Estimates for ideal, clean interfaces

With ML-estimated r²SCAN+rVV10, we obtain for Cmcm VB(010) on C2/c MgGeO3(110) (remark: this method failed a lab check: work of separation) a work of separation (WoS) of 1.99 J/m².

With ML-estimated r²SCAN+rVV10, we obtain for the PaN(100)/Co2MnGe(111) interface a work of separation (WoS) of 3.54 J/m².

Calculations on the LaP(100)/cubic HfO2(111) interface with ML-estimated r²SCAN+rVV10 yield a work of separation (WoS) of 0.74 J/m².

With ML-estimated r²SCAN+rVV10, we obtain for the YPd3(111)/FeNi3(111) interface a work of separation (WoS) of 3.4 J/m².

With ML-estimated r²SCAN+rVV10, we obtain for the Sr3BiN(110)/CuBSe2(101) interface a work of separation (WoS) of 1.48 J/m².

Calculations on the Cu(110)/Ta5B6(111) interface with ML-estimated r²SCAN+rVV10 yield a work of separation (WoS) of 3.87 J/m².

Calculations on the InP(110)/MgO2H2(0001) interface with ML-estimated r²SCAN+rVV10 yield a work of separation (WoS) of 0.28 J/m².

With ML-estimated r²SCAN+rVV10, we obtain for Pt3Sn(111) bonded to Ti2N(110) (anti-rutile type) (remark: this method has passed no lab check, and failed one on pairs that react) an interfacial cleavage energy of 3.94 J/m².

With ML-estimated r²SCAN+rVV10, we obtain for La(111) bonded to VB(111) (CrB type) (remark: this method has passed no lab check, and failed one on pairs that react) an interfacial cleavage energy of 3.01 J/m².

Calculations on CuPd(110) bonded to WSi2(101) (molybdenum disilicide type) with ML-estimated r²SCAN+rVV10 (remark: this method has passed no lab check, and failed one on pairs that react) yield an interfacial cleavage energy of 3.88 J/m².

Calculations on the tetragonal PbTiO3(100)/Sr2PdO3(101) interface with ML-estimated r²SCAN+rVV10 yield a work of separation (WoS) of 1.61 J/m².

Calculations on Cmcm ZrSi2(010) on C2/c Cu6Sn5(001) with ML-estimated r²SCAN+rVV10 yield a work of separation (WoS) of 2.56 J/m².

Calculations on the Mo(111)/Cu(110) interface with ML-estimated r²SCAN+rVV10 yield a work of separation (WoS) of 3.83 J/m².

With ML-estimated r²SCAN+rVV10, we obtain for the Tm(0001)/SnTe(110) interface (remark: this method failed a lab check: work of separation) a work of separation (WoS) of 2.18 J/m².

With ML-estimated r²SCAN+rVV10, we obtain for the SiTe2(01-11)/Cu2ZnSiS4(110) interface (remark: this method failed a lab check: work of separation) a work of separation (WoS) of 0.27 J/m².

Calculations on the PdAs2(100)/rhombohedral Ga2O3(0001) interface with ML-estimated r²SCAN+rVV10 (remark: this method failed a lab check: work of separation) yield a work of separation (WoS) of 0.73 J/m².

With ML-estimated r²SCAN+rVV10, we obtain for the NbTe2(20-1)/Nb2GaC(0001) interface a work of separation (WoS) of 2.17 J/m².

With ML-estimated r²SCAN+rVV10, we obtain for the hexagonal NbN(10-10)/SrCl2(111) interface (remark: this method failed a lab check: work of separation) a work of separation (WoS) of 0.25 J/m².

With ML-estimated r²SCAN+rVV10, we obtain for P-4m2 HgCdTe2(100) [zincblende (110)] on Cmcm AgCuS(010) a work of separation (WoS) of 0.54 J/m².

With ML-estimated r²SCAN+rVV10, we obtain for the NbC(100)/Ag(110) interface a work of separation (WoS) of 1.57 J/m².

Calculations on the In(110)/Nb21S8(100) interface with ML-estimated r²SCAN+rVV10 yield a work of separation (WoS) of 2.22 J/m².

Calculations on I4/mmm TiAl3(112) on Pm-3n Nb3Sn(100) with ML-estimated r²SCAN+rVV10 yield a work of separation (WoS) of 3.54 J/m².

Calculations on the Pd(111)/Zn(10-10) interface with ML-estimated r²SCAN+rVV10 yield a work of separation (WoS) of 3.84 J/m².

Calculations on the TlF(100)/CuRhO2(10-14) interface with ML-estimated r²SCAN+rVV10 yield a work of separation (WoS) of 0.51 J/m².